Surrogate-model predictions:

## ScHfWO6 (P42nm)
ML-r2SCAN+U results
hole mass: 8.4 m_e

## Na2PbCu3O6 (C2)
ML-r²SCAN results
electronic permittivity by r2SCAN: 5.47

## K0.5Na0.5TaO3/Ba0.5Ca0.5SnO3 interface on a (001) SrTiO3 substrate
an ML model of a dielectric-dependent hybrid + SOC results
remark: this method failed a lab check
hole barrier from the first layer into the second: 0.36 eV

## Sn3Al4Sr11 (P4/mmm)
ML-r²SCAN results
shear modulus: 19.3 GPa

## 61.8HfO2·25.8TeO2·12.4Ta2O5 glass
ML-r²SCAN results
remark: a learned potential made the glass
static dielectric constant: 18.0

## Ga2Ta3Lu7O21 (Ama2)
ML-HSE results
estimated band gap: 5.11 eV

## MgSSe (Se fraction 0.6875)/In0.5Al0.5As0.4375Sb0.5625 interface on a (001) InP substrate
ML-HSE06 + SOC results
remark: this method failed a lab check
electron barrier from the first layer into the second: -0.17 eV

## AuCoSc2C (P4/mmm)
ML-r²SCAN results
shear modulus: 74 GPa

## Si0.53Al0.29Zr0.11Ca0.07O0.749N0.691 glass
ML-r2SCAN with HSE06's shift results
remark: a learned potential made the glass; this method failed a lab check
estimated Tauc gap: 3.94 eV

## In43As12Se45 glass
ML-r2SCAN with HSE06's shift results
remark: a learned potential made the glass; this method failed a lab check
estimated Tauc gap: 0.82 eV

## 2L-RbRe2O4F7
ML-r2SCAN+rVV10 results
remark: this method failed a lab check
work of separation: 0.287 J/m²

## BaGeSO6 (P312)
ML-r²SCAN results
shear modulus: 53 GPa

## Al6Mg4O12Se (I-43m)
ML-r²SCAN results
hole mass: 18.5 m_e

## amorphous Nb95Fe5 oxide
ML-r2SCAN with HSE06's shift results
remark: a learned potential made the glass; this method failed a lab check
estimated Tauc gap: 4.08 eV

## zinc in iridium at 550 K
ML-r²SCAN results
free energy of segregation to grain boundaries: -0.32 eV

## CdRe2O3·2H2O (P2_1/c)
ML-r2SCAN+rVV10 results
hole mass: 2.15 m_e